# Values estimated by a neural network for known or invented materials (not simulated directly)

Crystal, Space group, System, Method, Remark, Result
Co4NiPt4, C2/m, -, ML-r2SCAN, -, unscreened plasma frequency 5.27 eV
lanthanum monosulfide (100)/calcium zirconate (100), -, -, ML-r2SCAN+rVV10, this method failed a lab check, ideal work of separation 1.12 J/m^2
Y3Sb5O12, I-43m, Sn_Sb, "an ML model of the study of a defect (r2SCAN, against HSE06's band edges, with one trapped carrier's self-interaction removed)", further charges may be stable, "defect formation energy E_f (EF at midgap, most favorable chemical potentials) 0.82 eV"
glassy Te62As14Sb13Se11, -, -, ML-r2SCAN+D3, a learned potential made the glass, formation energy E_f 0.06 eV atom⁻¹